Rough figures, taken from calculations and perturbed at random

Task: estimate the approximate hybrid DFT (HSE06) result for the F$_{C}$–Si$_{C}$ complex in 4H-SiC (space group P6$_3$mc).
Answer: association energy (F$_{C}^{•••}$ + Si$_{C}^{×}$ -> (F$_{C}$–Si$_{C}$)$^{•••}$, > 0 is attractive) 0.06 eV

Q: What does approximate hybrid DFT (HSE06) give for the Al$_{Si}$–C$_{Si}$ complex in alpha-quartz SiO$_2$?
A: The association energy (neutral pair from neutral constituents, > 0 is attractive) is 1.88 eV.

Q: What does approximate hybrid DFT (HSE06) give for Si on Hf's site next to a vacancy of Hf in HfO2 (space group Pca21) (remark: the host may rearrange around Si_Hf–v_Hf(0); v_Hf(0) can rearrange into a lower defect; the host may rearrange around v_Hf(0); v_Hf can rearrange into a lower defect)?
A: The association energy (neutral pair from neutral constituents, > 0 is attractive) is 1.3 eV.

Task: estimate the approximate hybrid DFT (HSE06) result for the Ge$_{Si}$–N$_{i}$ complex in c-Si.
Answer: association energy (Ge$_{Si}^{×}$ + N$_{i}$′ -> (Ge$_{Si}$–N$_{i}$)′, > 0 is attractive) 0.39 eV

Q: What does approximate hybrid DFT (HSE06) give for Mg on Al's site next to Zr on Al's site in alpha-Al2O3 (space group R-3c)?
A: The association energy (Mg$_{Al}$′ + Zr$_{Al}^{×}$ -> (Mg$_{Al}$–Zr$_{Al}$)′, > 0 is attractive) is 0.15 eV.